At the ML-r²SCAN with HSE06 band edges level, a Ge interstitial (Ge_i) in Ca5Ge2N6 in C2/m, #12 (remark: further charges may be stable) shows a (−1/0) charge transition level above the VBM of 2.27 eV.
According to ML-DD-RSH-CAM, a substitutional Si impurity at the Al site (SiAl) in Ba3Al2F12 in Pnnm, #58 (remark: further charges may be stable) has a (−1/0) charge transition level above the VBM of 9.34 eV.
According to ML-HSE06, a substitutional Nb impurity at the Zr site (NbZr) in Zr3GeO8 in I-42m, #121 (remark: further charges may be stable) has a (−1/0) charge transition level above the VBM of 4.60 eV.
According to ML-DD-RSH-CAM, a substitutional N impurity at the Se site (NSe) in ordered Mg0.25Cd0.25Zn0.5Se in I-42m, #121 (remark: further charges may be stable) has a (−1/0) charge transition level above the VBM of 0.67 eV.